Neither calculated nor measured, every value below is a machine-learned model's estimate of what the named method would find. Some random noise has been added.

The entry for a defect pair in SiGe, ordered as zinc blende (the real alloy is random) with interstitial O next to the In-on-Si substitution records the estimated HSE06 neutral-pair binding energy as 0.5 eV.
The relaxed interfacial work of separation for NiAl(110) deposited over an amount of O equivalent to 0.81 ML on fluorite-type CoSi2(111) (remark: this method has passed no lab check, and failed one on pairs that react), according to estimated r2SCAN+rVV10, is 1.3 J/m².
In the estimated HSE06 description of the Mn_i defect added to the dopant-decorated vacancy Ge4V in silicon, the incremental binding energy (separate cluster and interstitial minus the combined complex, all neutral) is about 3.1 eV.
In the case of the Ir(001)/ruthenium diboride-type RuB2(110) stack with O impurities at 9.1e14 cm⁻² between the layers (remark: not checked against measurements), the relaxed work of adhesion from estimated r2SCAN is 0.6 J/m2.
Result for Br at a site normally held by O adjacent to La on the Cu sublattice in Cu2O (Pn-3m), estimated HSE06 level, pair binding strength (energy by which the neutral pair lies below its separate neutral constituents): 0.4 eV.
Within estimated r2SCAN, the relaxed work of adhesion for Cu(001) on Ta-ended TaB2(0001) (aluminium diboride structure) with 0.25 ML of N between them (remark: not checked against measurements) comes to 3.0 J/m2.
Entry for the 1NN complex of one S atom in place of a host Si atom with Sr occupying one Ge site in SiGe, ordered as zinc blende (the real alloy is random): estimated HSE06 neutral-pair binding energy (positive when the pair is more stable than its separate neutral parts) = 2.85 eV.
With estimated r2SCAN+rVV10, the film-substrate work of separation (including relaxation, with the impurity remaining on the surface where it is more stable) for an overlayer of Na(110) on TaN-ended ε-TaN-type TaN(0001) with F at a coverage of 0.88 ML at the buried interface (remark: this method has passed no lab check, and failed one on pairs that react) is 1.7 J/m2.
With exchange and correlation described by estimated r2SCAN, the separation energy per unit area (after relaxation, impurity kept on the side that minimizes the energy) for a layer of Mg(0001) on a substrate of V-ended V3Si(001) (A15 structure) with Mg impurities at 4.6e14 cm⁻² sandwiched between them (remark: not checked against measurements) is 1.3 J/m².
